A fitted model's guesses

ML-r2SCAN meta-GGA run on Sc9MgZr2 (P4/mmm, no. 123) finished: imaginary dielectric function ε2(633 nm) = 14.7
ML-r²SCAN+rVV10 shifted to the HSE06 gap run on InCl2(BCl4) (C2/c, no. 15) finished: direct absorption onset at α = 10 μm⁻¹ = 5.38 eV
ML-r²SCAN+rVV10 run on Ba2Sr3MgTe6 (C2/m, no. 12) finished: predicted slope of the minimum direct gap vs. ln(V/V0) = 2.03 eV
ML-r²SCAN+rVV10 with HSE06 band edges run on YBiBr6 (C2), interstitial H (remark: further charges may be stable) finished: trap depth Ec − Et (0/−) = 1.76 eV